These calculated values have been blurred a little, so none is exact.

As for the YOBr/WS₂ vdW heterojunction (remark: this method failed a lab check: barrier for holes), the valence band lineup (bottom layer measured from the top layer) with approximate r2SCAN+rVV10 with HSE06 band edges comes out at 2.39 eV.
For GeBi2Te4 on In2Se3-tet (remark: this method failed a lab check: barrier for holes), approximate r2SCAN+rVV10 with HSE06 band edges gives the valence band lineup (bottom layer measured from the top layer) as -0.57 eV.
For the MoSeTe/PtSTe vdW heterojunction (remark: this method failed a lab check: barrier for holes), the valence band lineup (bottom layer measured from the top layer) at the approximate r2SCAN+rVV10 with HSE06 band edges level of theory is -0.4 eV.
In the approximate r2SCAN+rVV10 with HSE06 band edges description of the TeO₂/phosphorene vdW heterojunction (remark: this method failed a lab check: barrier for holes), the valence band lineup (bottom layer measured from the top layer) is 1.18 eV.
Turning to Mo0.5W0.5Te2 on PtSeTe (remark: this method failed a lab check: barrier for holes), the approximate r2SCAN+rVV10 with HSE06 band edges valence band lineup (bottom layer measured from the top layer) amounts to about -0.02 eV.
When the LaOI/phosphorene vdW heterojunction (remark: this method failed a lab check: barrier for holes) is treated with approximate r2SCAN+rVV10 with HSE06 band edges, the valence band lineup (bottom layer measured from the top layer) is 1.3 eV.
The value we adopt for the approximate r2SCAN+rVV10 with HSE06 band edges valence band lineup (bottom layer measured from the top layer) of SrFI on HfS2 (remark: this method failed a lab check: barrier for holes) is 0.3 eV.
